Surrogate-model predictions

Compound; Method; Remark; Work of separation [J/m²]
Cc Cu2GeSe3(010) on Pnma CaSnO3(100); ML-estimated r2SCAN+rVV10; -; 1.2
Ir₃Si(001) deposited on V(110); ML-estimated r2SCAN+rVV10; -; 6.6
Cmcm ScGe2(010) on P-31m PbSb2O6(10-12); ML-estimated r2SCAN+rVV10; this method failed a lab check: work of separation; 2.9
Pm-3m PrHg(111) on P6/mmm TiB2(0001); ML-estimated r2SCAN+rVV10; -; 3.6
Cu(110) deposited on NaErS₂(101̄4); ML-estimated r2SCAN+rVV10; this method failed a lab check: work of separation; 1.2
NaI(110) deposited on CaF₂(110); ML-estimated r2SCAN+rVV10; -; 0.4
Nb₃B₄(001) deposited on Na₄OI₂(001); ML-estimated r2SCAN+rVV10; this method failed a lab check: work of separation; 0.6
WS₂(0001) deposited on CaHBr(001); ML-estimated r2SCAN+rVV10; -; 0.2
P63/mmc Zn(0001) on Pm-3m LuMg(111); ML-estimated r2SCAN+rVV10; -; 2.3
Ta₂C(0001) deposited on LaMg₂(111); ML-estimated r2SCAN+rVV10; -; 3.2
MgSiAs₂(110) deposited on Sr₂Sn(001); ML-estimated r2SCAN+rVV10; -; 1.1
SnO₂(100) deposited on SrPo(100); ML-estimated r2SCAN+rVV10; -; 1.1